Calculated results with some random noise added

gallium(III) antimonide, v_Ga-mediated Mg_Ga diffusion, net charge -4
functional: approximate DFT (r2SCAN)
remark: The guest and the vacancy have formal charges of one sign, so they may repel, and be kept together only by the definition; In r2SCAN a form with the empty site further from the guest, or the host further rearranged, lies up to 0.1 eV below the lowest compact form; The r2SCAN search in 128 sites also met a path whose top is at only about 1.6 eV
ΔE_m for 3D migration: 1.81 eV

magnesia, interstitial K diffusion, singly positive
functional: approximate DFT (r2SCAN)
remark: The lowest form's or the saddle's largest moves, in the smaller cell and then in HSE06, add up to over 0.8 Å, so HSE06's value is less sure
ΔE_m for 3D migration: 0.99 eV

TiC (Fm-3m), Sn migration by the vacancy mechanism, rock-salt, on Ti's site, paired with a vacancy of Ti
functional: approximate DFT (r2SCAN)
remark: The search reached its limit of time before it had tried every likely hop, so a lower path is likelier than usual; In r2SCAN the search met a form with two or more host atoms on other elements' sites, 4.6 eV under the path's top; The C atoms round a vacancy of Ti can bond to each other in many ways, of which a search meets only some
ΔE_m for 3D migration: 5.77 eV

Al2O3 (C2/m), Ga migration by the vacancy mechanism, θ-phase, on Al's site, paired with a vacancy of Al, charge -3
functional: approximate DFT (r2SCAN)
[0 1 0] migration barrier: 2.37 eV

ZrO2 (P21/c), N migration by the interstitial mechanism, monoclinic, charge +3
functional: approximate hybrid DFT (HSE06)
ΔE_m for migration in the (1 0 0) plane: 1.82 eV

polar orthorhombic hafnium dioxide, v_O-mediated N_O diffusion, singly positive
functional: approximate DFT (r2SCAN)
[0 0 1] migration barrier: 1.54 eV

HfZrO4 (Pc), Au migration by the interstitial mechanism, ordered ferroelectric, charge +3
functional: approximate DFT (r2SCAN)
remark: r2SCAN's barrier changed by +0.33 eV from the smaller supercell to the larger, so it may not be converged in the cell's size
[1 0 0] migration barrier: 1.91 eV

4H-carborundum, interstitial Cl diffusion, singly negative
functional: approximate hybrid DFT (HSE06)
ΔE_m for migration in the (0 0 1) plane: 1.21 eV

hexagonal boron nitride, interstitial Sn diffusion, doubly positive
functional: approximate DFT (r2SCAN)
ΔE_m for migration in the (0 0 1) plane: 0.34 eV

SnO (P4/nmm), Be migration by the interstitial mechanism, tetragonal, charge +2
functional: approximate hybrid DFT (HSE06)
ΔE_m for migration in the (0 0 1) plane: 0.65 eV

anatase titania, interstitial La diffusion, triply positive
functional: approximate hybrid DFT (HSE06)
ΔE_m for migration in the (0 0 1) plane: 1.55 eV

ZnO (P63mc), Br migration by the interstitial mechanism, wurtzite, charge -1
functional: approximate DFT (r2SCAN)
ΔE_m for 3D migration: 0.95 eV

indium(III) phosphide, interstitial Ti diffusion, net charge +4
functional: approximate DFT (r2SCAN)
ΔE_m for 3D migration: 2.36 eV

α-quartz germanium oxide, interstitial Mn diffusion, doubly positive, unpaired electrons: 5
functional: approximate DFT (r2SCAN)
[0 0 1] migration barrier: 0.14 eV

rhombohedral lithium metatantalate, interstitial Zn diffusion, doubly positive
functional: approximate DFT (r2SCAN)
ΔE_m for migration in the (0 0 1) plane: 2.01 eV

ZnS (F-43m), Al migration by the vacancy mechanism, zinc-blende, on Zn's site, paired with a vacancy of Zn, charge -1
functional: approximate DFT (r2SCAN)
ΔE_m for 3D migration: 0.93 eV

La2O3 (P-3m1), He migration by the interstitial mechanism, hexagonal, charge 0
functional: approximate hybrid DFT (HSE06)
remark: The lowest form's or the saddle's largest moves, in the smaller cell and then in HSE06, add up to over 0.8 Å, so HSE06's value is less sure
ΔE_m for migration in the (0 0 1) plane: 1.3 eV